Estimates for ideal, clean interfaces

La(001)/B-terminated aluminium diboride-type AlB₂(0001) interface by ML-r2SCAN+rVV10 (remark: this method has passed no lab check, and failed one on pairs that react) → work of separation 3.5 J/m2
Al(111)/TiO2-terminated cubic perovskite-type SrTiO₃(001) interface by ML-r2SCAN+rVV10 (remark: this method failed a lab check: a work of adhesion's change between two substrates) → work of separation 1.4 J/m2
pyrite CuS₂(100)/defect chalcopyrite ZnIn₂Se₄(001) interface by ML-r2SCAN+rVV10 (remark: this method failed a lab check: work of separation) → work of separation 0.6 J/m2
Im-3m Cr(111) on P63/mmc Ti3Al(10-10) by ML-r2SCAN+rVV10 → work of separation 3.7 J/m2
tetragonal Nb₃B₂(100)/orthorhombic Ta₅B₆(010) interface by ML-r2SCAN+rVV10 → work of separation 6.9 J/m2
monoclinic Bi₂In₄S₉(100)/cubic ZnSe(100) interface by ML-r2SCAN+rVV10 → work of separation 0.4 J/m2
Rh(001)/B-terminated aluminium diboride-type YB₂(0001) interface by ML-r2SCAN+rVV10 (remark: this method has passed no lab check, and failed one on pairs that react) → work of separation 6.3 J/m2
P63/mmc MoS2(0001) on P21/c LaTaO4(001) by ML-r2SCAN+rVV10 → work of separation 0.4 J/m2
cubic CsCl(110)/1:2 ordered perovskite Ba₃MgNb₂O₉(112̄0) interface by ML-r2SCAN+rVV10 → work of separation 0.7 J/m2
orthorhombic Ta₃S₂(010)/hexagonal YSi₂(101̄1) interface by ML-r2SCAN+rVV10 → work of separation 0.6 J/m2
orthorhombic AuSn₄(110)/rhombohedral NaHoS₂(0001) interface by ML-r2SCAN+rVV10 (remark: this method failed a lab check: work of separation) → work of separation 0.6 J/m2
cubic SnF₃(110)/cubic InP(110) interface by ML-r2SCAN+rVV10 → work of separation 0.4 J/m2
tetragonal SrGa₄(101)/cubic Pd₃Sn(100) interface by ML-r2SCAN+rVV10 → work of separation 3.3 J/m2
hexagonal MoP(101̄0)/CuAu-type NbIr(101) interface by ML-r2SCAN+rVV10 → work of separation 3.7 J/m2
TiSi₂(010) [Cmcm]/cubic SrMg(110) interface by ML-r2SCAN+rVV10 → work of separation 2.2 J/m2
trigonal Mg₃Sb₂(0001)/cubic NaCl(100) interface by ML-r2SCAN+rVV10 → work of separation 0.5 J/m2
trigonal TiSe₂(0001)/cubic PtSn₂(111) interface by ML-r2SCAN+rVV10 → work of separation 0.6 J/m2
tetragonal CoPt(101)/tetragonal TiAl₃(001) interface by ML-r2SCAN+rVV10 → work of separation 4.4 J/m2
cubic LaPt₂(110)/cubic ScPt(110) interface by ML-r2SCAN+rVV10 → work of separation 2.8 J/m2
AgMg(110)/rutile-type SnO₂(101) interface by ML-r2SCAN+rVV10 (remark: this method failed a lab check: a work of adhesion's change between two substrates) → work of separation 2.6 J/m2
Fm-3m Pd(100) on Fm-3m Co2MnAl(111) by ML-r2SCAN+rVV10 → work of separation 4.7 J/m2
tetragonal Ga₂AsP(100) [zincblende (110)]/stannite-type Cu₂CdSnTe₄(101) interface by ML-r2SCAN+rVV10 → work of separation 0.7 J/m2
B1 ThSe(100)/orthorhombic PdP₂O₆(010) interface by ML-r2SCAN+rVV10 (remark: this method failed a lab check: work of separation) → work of separation 1.6 J/m2
tetragonal LaOBr(001)/tetragonal CdSnAs₂(100) interface by ML-r2SCAN+rVV10 → work of separation 0.3 J/m2